Ba2 Ge1 Rh2(001) (C2/c, no. 15)
functional: ML-RPBE
energy of adsorption of CO (GGA-RPBE): -2.1 eV

Fe1 N1 Ti3(130) (Cmcm, no. 63)
functional: ML-BEEF-vdW, on RPBE's structures
O adsorption energy (BEEF-vdW): -2.9 eV

KBaMg3Al3Ga16 (P6/mmm), (11-20) surface
functional: ML-RPBE
ΔE_N (RPBE): -0.2 eV

C1 Se2 Ti6(001) (C2/m, no. 12)
functional: an ML model of the study of adsorption in HSE06+D4 (starting from r2SCAN's structures)
energy of adsorption of sulfur from D4-corrected HSE06: -3.9 eV